Formula	Space group	Case	Functional	Remark	Result
bilayer Mn(OH)2	-	-	ML-r²SCAN+rVV10	this method failed a lab check	work of separation 0.568 J/m^2
In3PdSr3	C2/m	(11-1) surface	ML-r²SCAN	-	WF 2.60 eV